Crystal; Symmetry; System; Method; Remark; Result
CuBe₂InSe₄; I4̄; lithium replacing beryllium; an ML model of the study of a defect (r2SCAN, against HSE06's band edges); further charges may be stable; defect's formation energy in mid-gap, under the growth that favours it -0.04 eV
MgSc₂O₄; P4₁22; -; ML-r2SCAN, quasi-harmonic to first order; -; mean linear thermal expansion at 300 K by r2SCAN 6.7 10⁻⁶/K